compound  space group  theory  result
VBaF6  P-1  ML-hybrid DFT (HSE06)  high-frequency relative permittivity 2.53
Bi2Ba5Te2S6  P-3m1  ML-hybrid DFT (HSE06)  high-frequency relative permittivity 7.20
W2ZrHfO10  P4/nmm  ML-DFT (r2SCAN)  high-frequency relative permittivity 3.81
Ca2Mg2TiAl4O11  P1  ML-r2SCANh  high-frequency relative permittivity 3.43
Ca9Sr3Te4O24  C222  ML-DFT (r2SCAN)  ion-clamped dielectric constant (r²SCAN) 3.36
CoK3Br5  I4/mcm  ML-hybrid DFT (HSE06)  high-frequency relative permittivity 2.84
HgSnSr9Ge6B12O42  P2_1/c  ML-r2SCANh  high-frequency relative permittivity 3.05
ZrHgTl2O4  C2/c  ML-DFT (r2SCAN)  ion-clamped dielectric constant (r²SCAN) 6.03
HfRaF6  P2_1/c  ML-DFT (r2SCAN)  high-frequency relative permittivity 2.33
V3Be4AsO14  P-3  ML-DFT (r2SCAN)  ion-clamped dielectric constant (r²SCAN) 3.84
BiSn4NaCs4O2F16  P-1  ML-r2SCANh  high-frequency relative permittivity 2.51
Pt35HgSe18S18  P3  ML-r2SCAN and PBEsol+U  high-frequency relative permittivity 16.8
Nb2Ni4O9  P-3c1  ML-hybrid DFT (HSE06)  high-frequency relative permittivity 4.84
Na2MnP2O7  P-1  ML-r2SCAN+U and HSE06  high-frequency relative permittivity 2.49
WSc3N5  P1  ML-DFT (r2SCAN)  ion-clamped dielectric constant (r²SCAN) 8.7
Bi2V3AsO12  I4_1/a  ML-DFT (r2SCAN)  high-frequency relative permittivity 6.16
GeC  R3m  ML-hybrid DFT (HSE06)  high-frequency relative permittivity 6.99
LaAgK2Br6  Fm-3m  ML-DFT (r2SCAN)  ion-clamped dielectric constant (r²SCAN) 3.24
MoCu2O6  C2/m  ML-DFT (r2SCAN)  high-frequency relative permittivity 9.5
TiBe4PbO7  F-43m  ML-r2SCANh  high-frequency relative permittivity 4.39
Tl2OsO5  P21/c  ML-hybrid DFT (HSE06)  high-frequency relative permittivity 4.96
BaTl2Se2  R-3m  ML-r2SCAN and r2SCAN+rVV10  high-frequency relative permittivity 7.37
NbZn2Ag3O6  Fddd  ML-DFT (r2SCAN)  ion-clamped dielectric constant (r²SCAN) 6.02
TbAu2O5  Pbam  ML-hybrid DFT (HSE06)  high-frequency relative permittivity 6.08